Machine-learning estimates, not calculations

| Compound | Functional | Remark | Work of separation [J/m²] |
|---|---|---|---|
| Fm-3m HfC(100) on P4/mmm NbIr(100) | surrogate r2SCAN+rVV10 | - | 3.8 |
| Li (111) on a LiI (100) substrate | surrogate r2SCAN+rVV10 | this method failed a lab check: work of separation | 0.4 |